Properties predicted by machine learning for possibly hypothetical materials

[ML-r2SCAN] ReC [Pm-3m]: universal elastic anisotropy (A_U) = 0.51
[ML-r2SCAN] scandium sesquitelluride [R3̄c]: universal elastic anisotropy (A_U) = 0.219
[ML-r2SCAN] YTi₂Ir₂ [I4/mmm]: universal elastic anisotropy (A_U) = 0.56
[ML-r2SCAN] TbCoTe₃S [Fm3̄m]: universal elastic anisotropy (A_U) = 0.56
[ML-r2SCAN] Ru₂Ga [C2/m]: universal elastic anisotropy (A_U) = 0.283
[ML-r2SCAN] MnCo₂Ga₃ [P4/mmm]: universal elastic anisotropy (A_U) = 1.34
[ML-r2SCAN] CaTiPdAg [P4mm]: universal elastic anisotropy (A_U) = 0.39
[ML-r2SCAN] La₃AgIr₂Sn₃ [P6̄2m]: universal elastic anisotropy (A_U) = 0.159